# Neural-network predictions

At the ML-r²SCAN+rVV10 level, MgSc6In2Se13 in Pnma (at 300 K) shows a κ_lat without phonon-isotope scattering of 1.99 W/m·K. According to ML-r²SCAN+rVV10, an isolated Ir solute atom in rhombohedral P in #166 has an impurity solution energy relative to its pure element of 0.23 eV. According to ML-r²SCAN+rVV10 with HSE06 band edges, monolayer phosphorene on Cr(110) (remark: this method failed a lab check) has an electron injection barrier of 0.63 eV. According to ML-DFT (r2SCAN), largely disordered Lu on amorphous Al2O3 (remark: a learned potential made the glass; this method failed a lab check) has an EWF of 3.31 eV. According to an ML model of the study of a defect (r²SCAN, against HSE06's band edges), Hf_V in monoclinic Zn4V2O9 in #4 (remark: further charges may be stable) has an E_form (mid-gap Fermi level, growth conditions favoring the defect) of 1.52 eV. At the ML-r²SCAN+rVV10 with HSE06 band edges level, a Fm-3m SrSe(100)/F-43m CdTe(100) stack, fit 2 shows a band offset VBM(SrSe) − VBM(CdTe) of -0.89 eV. According to ML-DFT (r2SCAN), monoclinic Sm2SeBr4 in #15 (temp. 300 K) has a κ_lat without phonon-isotope scattering of 0.70 W/m·K. According to ML-hybrid DFT (HSE06), monoclinic BSn2Bi2Se2 in #12 has an estimated VBM–CBM gap of 0.00 eV. According to ML-r²SCAN+rVV10, tetragonal Cu4Ga in #87 has a shear modulus of 45.5 GPa. At the ML-DFT (r2SCAN) level, the interface between TiRu and InP(110) shows an energy per unit interface area of 0.76 J/m^2. According to ML-HSE06 + spin-orbit coupling, the InxGa1−xAs (x = 0.5625)/CdxMg1−xS (x = 0.875) heterojunction, pseudomorphic on GaP0.25Sb0.75(110) (remark: this method failed a lab check) has a band offset CBM(Cd0.875Mg0.125S) − CBM(In0.5625Ga0.4375As) of 0.26 eV. At the ML-DFT (r2SCAN) level, orthorhombic CeIrCd2 in #63 shows a compression modulus of 86 GPa. At the ML-r²SCAN+rVV10 level, Ge18Se51S31 glass (remark: a learned potential made the glass) shows a density ρ of 3.50 g cm⁻³. At the ML-DFT (r2SCAN) level, a-SiO2/(Ge,Mo)O_x/a-HfO2 (Ge:Mo = 75:25 in the interlayer) (remark: a learned potential made the glass; this method failed a lab check; the HfO2 is largely crystalline) shows a ΔVt of -0.145 V. At the ML-DFT (r2SCAN) level, triclinic BaNa2Cr4GeSe10 in #1 shows a compression modulus of 40.3 GPa. According to ML-r²SCAN+rVV10, bilayer AgGa6N6H4O2 (remark: this method failed a lab check) has a work of separation W_sep of 0.413 J/m^2.